Learned estimates of DFT results for real and hypothetical materials (not calculations).

crystal, space group, system, method, remark, result
YTiGe (001), #129, -, ML-DFT-LDA, -, electron work function 3.0 eV
"GaAs1−xSbx (x = 0.6875)–AlAs1−xSbx (x = 0.0625) heterointerface, (001) orientation, at the in-plane lattice constant of InAs", -, -, ML-HSE06 + spin-orbit coupling, this method failed a lab check, conduction-band edge of AlAs0.9375Sb0.0625 above that of GaAs0.3125Sb0.6875 0.2 eV
WOsPt4, #123, -, ML-r²SCAN, -, heat of formation -0.1 eV/atom
"ErSb/Si(100) interface, with segregated S", -, -, ML-r2SCAN with HSE06 band edges, this method failed a lab check; 4f levels left out, Schottky barrier height for electrons 0.3 eV
SrCa3La2OsRu2, #166, -, ML-r²SCAN, -, heat of formation 0.0 eV/atom
"β-(InxGa1−x)2O3 (x = 0.125)–β-(AlxGa1−x)2O3 (x = 0.75) heterointerface, (001) orientation, at the in-plane lattice constant of β-Al0.75Ga1.25O3", -, -, an ML model of a dielectric-dependent hybrid + spin-orbit coupling, this method failed a lab check, valence-band edge of β-In0.25Ga1.75O3 above that of β-Al1.5Ga0.5O3 0.4 eV
ZnAlB, P3m1, -, ML-r²SCAN, -, predicted energy band gap 0.0 eV
amorphous Si73Hf14N13 oxide, -, -, ML-r2SCAN with HSE06's shift, a learned potential made the glass; this method failed a lab check, predicted Tauc gap 5.8 eV
Pd4CuAu3, I4/mmm, -, ML-r²SCAN, -, predicted energy band gap 0.0 eV
Au(001) on Ti2N(111) (anti-rutile structure), -, -, ML-r2SCAN+rVV10, this method failed a lab check, interfacial cleavage energy 2.9 J m-2
Y3SbSe2O (100), #12, from the bulk band edges, ML-r²SCAN, -, valence band maximum below the vacuum level 3.7 eV
Ho2PdGe6 (110), #38, -, ML-r²SCAN, -, γ_surf 1.0 J m-2
AgGaO2, Pna21, "(100) surface, from the bulk band edges", ML-r²SCAN, -, valence band maximum below the vacuum level 6.2 eV
"YInO3–LaAlxLu1−xO3 (x = 0.75) heterointerface, (001) orientation, at the in-plane lattice constant of LaScO3", -, -, an ML model of a dielectric-dependent hybrid + spin-orbit coupling, this method failed a lab check, conduction-band edge of LaAl0.75Lu0.25O3 above that of YInO3 1.2 eV
ScTi2Nb, #123, -, ML-HSE, -, predicted energy band gap 0.0 eV
"MgxZn1−xO (x = 0.375)–In0.1875Al0.25Ga0.5625N heterointerface, (0001) orientation, at the in-plane lattice constant of GaN", -, -, ML-HSE06 + spin-orbit coupling, this method failed a lab check, conduction-band edge of In0.1875Al0.25Ga0.5625N above that of Mg0.375Zn0.625O -0.4 eV
Rb3PbNp2O9 (0001), #164, -, ML-r²SCAN, -, γ_surf 0.5 J m-2
Sr6Bi2Te3, #12, -, ML-HSE, -, predicted energy band gap 0.8 eV
Co2NbGa, P4/mmm, "neutral Nb vacancy, Nb-rich", ML-r²SCAN, -, formation enthalpy 2.3 eV
In0.3125Ga0.6875N/In0.375Ga0.625N on Al0.1875Ga0.8125N(0001), -, -, ML-HSE06 + spin-orbit coupling, this method failed a lab check, valence-band edge of In0.3125Ga0.6875N above that of In0.375Ga0.625N 0.0 eV
LiPd3Ge2 (201), #8, -, ML-r²SCAN, -, electron work function 4.1 eV
Mn3CrZn6, R-3, (11-20) surface, an ML model of the study of adsorption in HSE06+D4 (starting from r2SCAN's structures), -, adsorption energy E_ads of OH calculated using HSE06 with the D4 dispersion correction -1.0 eV
La2Gd4Se3O6, #2, at a temperature of 300 K, ML-r²SCAN, -, lattice thermal conductivity κl in the absence of isotopic disorder 4 W/m·K
Al, Fm-3m, dilute Sb solute, ML-r²SCAN, -, solution enthalpy referenced to the pure solute element 1.4 eV
Cu16YZr7O32, #123, -, ML-r2SCAN0, -, predicted energy band gap 2.5 eV
K2MnP2O7, #14, -, ML-r2SCAN+U, -, heat of formation -2.5 eV/atom
La4ZrBi5, I4/m, -, ML-r2SCAN+rVV10, -, heat of formation -1.1 eV/atom
Na2VO3, #36, -, ML-HSE, -, heat of formation -2.2 eV/atom
Ac3GeO5(PO4), #14, -, ML-r²SCAN, -, electron effective mass 0.5 mₑ
In(101) on CrB-structured TaB(111), -, -, ML-r2SCAN+rVV10, this method failed a lab check, interfacial cleavage energy 2.2 J m-2
V3Ir/β-Ga2O3(100) interface, -, -, ML-r²SCAN, -, γ_int 0.3 J m-2
PdGeS3, #12, point defect Sb_Ge, ML-HSE, further charges may be stable, E(0/1+) - E_VBM 1.5 eV